# Properties predicted by machine learning for real and hypothetical materials

We ran ML-DFT-HSE06 on N on the Si site in Be1 Cd1 P4 Si2 in I-4, #82 (remark: further charges may be stable) and found that its transition level above valence band (+1/0) is 1.00 eV.
When La on the Ba site in Ba1 O3 Sr2 in P-3m1, #164 is calculated with ML-DFT-HSE06 (remark: further charges may be stable), the transition level above valence band (+1/0) is 4.14 eV.
When Cl on the O site in Aurivillius-phase strontium bismuth niobate in Cmc2_1, #36 is calculated with ML-r2SCAN with HSE06 band edges (remark: further charges may be stable), the transition level above valence band (+1/0) is 3.46 eV.
We ran ML-DD-RSH-CAM on F on the O site in Al6 Na8 O25 Si6 in R3, #146 (remark: further charges may be stable) and found that its transition level above valence band (+1/0) is 7.35 eV.
We ran ML-r2SCAN with HSE06 band edges on F vacancy in TlOF in R-3m (remark: further charges may be stable) and found that its transition level above valence band (+1/0) is 1.38 eV.
When Br on the Se site in Bi2 Se1 Te2 in R-3m, #166 is calculated with ML-r2SCAN+rVV10 with HSE06 band edges (remark: further charges may be stable), the transition level above valence band (+1/0) is 0.72 eV.
We ran ML-r2SCAN+rVV10 with HSE06 band edges on Cr on the Mg site in ordered Mg0.2Cd0.8S in I-4, #82 (remark: further charges may be stable) and found that its transition level above valence band (+1/0) is 1.34 eV.
We ran ML-DD-RSH-CAM on interstitial H in HfSiPO2N3 in P21/c (remark: further charges may be stable) and found that its transition level above valence band (+1/0) is 3.95 eV.
We ran ML-r2SCAN with HSE06 band edges on O vacancy in Cu4O(PO4)2 in P-1 (remark: further charges may be stable) and found that its transition level above valence band (+1/0) is 1.92 eV.
When Zn on the Pa site in Ca3 Na2 Pa1 S6 in C2/m, #12 is calculated with ML-DFT-HSE06 (remark: further charges may be stable), the transition level above valence band (+1/0) is 0.48 eV.
We ran ML-r2SCAN+rVV10 with HSE06 band edges on H in an interstitial position in S1 Sb2 Te2 in R-3m, #166 (remark: further charges may be stable) and found that its transition level above valence band (+1/0) is 0.40 eV.
When Hf on Si's site in Hf15SiO32 in P-4m2 is calculated with ML-DD-RSH-CAM (remark: further charges may be stable), the transition level above valence band (+1/0) is 1.44 eV.